Machine-learning estimates, not calculations

Compound & Theory & Remark & Work of separation W$_{sep}$ [J/m2] \\
\hline
P63/mmc NbSe2(0001) on F-43m AlSb(110) & surrogate r2SCAN+rVV10 & this method failed a lab check: work of separation & 0.5 \\
TiN (100) (Fm$\bar{3}$m) on TaNi$_3$ (001) (Pmmn) & surrogate r2SCAN+rVV10 & - & 2.7 \\
SrY$_2$O$_4$ (001) (Pnma) on MgGeN$_2$ (100) (Pna2$_1$) & surrogate r2SCAN+rVV10 & - & 1.8 \\
Fm-3m Cu(111) on I-4 Ni3P(101) & surrogate r2SCAN+rVV10 & - & 3.3 \\
BaAl$_2$O$_4$ (10$\bar{1}$0) (P6$_3$22) on BeO (10$\bar{1}$0) (P6$_3$mc) & surrogate r2SCAN+rVV10 & - & 1.6 \\
Tl(0001) on Ti-ended Ti5Si3(10−11) (Mn5Si3 structure) & surrogate r2SCAN+rVV10 & this method has passed no lab check, and failed one on pairs that react & 1.8 \\
cubic LaZn (110) on top of cubic Cs₂PtCl₆ (110) & surrogate r2SCAN+rVV10 & this method failed a lab check: work of separation & 1.5 \\
Fd-3m TiW(111) [bcc (111)] on Pnnm InS(010) & surrogate r2SCAN+rVV10 & this method failed a lab check: work of separation & 3.7 \\
Pm-3m RuAl(100) on P-3m1 Ni2In3(0001) & surrogate r2SCAN+rVV10 & - & 3.6 \\
Nb$_2$C (100) (Pnma) on Cr$_5$B$_3$ (101) (I4/mcm) & surrogate r2SCAN+rVV10 & - & 4.9 \\
LaPb$_3$ (111) (Pm$\bar{3}$m) on MgAl$_2$Se$_4$ (0001) (R$\bar{3}$m) & surrogate r2SCAN+rVV10 & this method failed a lab check: work of separation & 0.4 \\
P-3m1 SiTe2(10-10) on Pnma BeAl2O4(100) & surrogate r2SCAN+rVV10 & this method failed a lab check: work of separation & 0.5 \\
P63/mmc PtSb(10-10) on Pm-3m BaSnO3(100) & surrogate r2SCAN+rVV10 & this method failed a lab check: work of separation & 0.8 \\
Pt$_3$Ge (101) (I4/mcm) on Pt (100) (Fm$\bar{3}$m) & surrogate r2SCAN+rVV10 & - & 3.7 \\
Sr$_3$As$_4$ (110) (Fdd2) on Mg$_2$SiO$_4$ (101) (Pnma) & surrogate r2SCAN+rVV10 & - & 1.4 \\
TmTl (111) (Pm$\bar{3}$m) on TiTe$_2$ (0001) (P$\bar{3}$m1) & surrogate r2SCAN+rVV10 & - & 1.5 \\
InP (110) (F$\bar{4}$3m) on MgH$_2$ (110) (P4$_2$/mnm) & surrogate r2SCAN+rVV10 & - & 0.6 \\
ZrRu (110) (Pm$\bar{3}$m) on PdGe (111) (Pnma) & surrogate r2SCAN+rVV10 & - & 3.6 \\
Cs$_2$S (100) (Pnma) on MgTi$_2$O$_5$ (110) (Cmcm) & surrogate r2SCAN+rVV10 & - & 0.5 \\
Ru (10$\bar{1}$1) (P6$_3$/mmc) on B$_{13}$C$_2$ (0001) (R$\bar{3}$m) & surrogate r2SCAN+rVV10 & - & 4.9 \\
CuAu (110) (P4/mmm) on LuRh$_2$ (111) (Fd$\bar{3}$m) & surrogate r2SCAN+rVV10 & - & 3.4 \\
Pm-3m ThRh3(100) on Pnma NiSi(011) & surrogate r2SCAN+rVV10 & - & 5 \\
TiSi$_2$ (010) (Cmcm) on RuS$_2$ (100) (Pa$\bar{3}$) & surrogate r2SCAN+rVV10 & this method failed a lab check: work of separation & 2.4 \\
K (110)–TaN-terminated TaN (0001) (ε-TaN structure) interface & surrogate r2SCAN+rVV10 & this method has passed no lab check, and failed one on pairs that react & 1.6 \\